A fitted model's guesses for known or invented materials (not first-principles results).

[an ML model of a learned potential] amorphous Si59Y32Al9 oxynitride with 5% N: mass density = 3.32 g/cc